Surrogate-model predictions

According to ML-predicted r2SCAN+rVV10, the interface between Au(111) and Y-terminated YB2(11−21) (aluminium diboride type) (remark: this method has passed no lab check, and failed one on pairs that react) has a work of interfacial separation per unit area of 2.63 J/m2. At the ML-predicted r2SCAN+rVV10 level, Sc(0001) on OsO2(101) (rutile structure) (remark: this method has passed no lab check, and failed one on pairs that react) shows a work of interfacial separation per unit area of 5.82 J/m2.